Task: estimate the ML-r²SCAN+rVV10 result for melt-quenched amorphous Te48As43Sb9 (remark: a learned potential made the glass).
Answer: Young's modulus of elasticity 20.8 GPa

Q: What does ML-r²SCAN+rVV10 give for melt-quenched amorphous SiO2-Al2O3-GeO2 (molar ratio 80.4:11.7:7.8) (remark: a learned potential made the glass)?
A: The Young's modulus of elasticity is 70 GPa.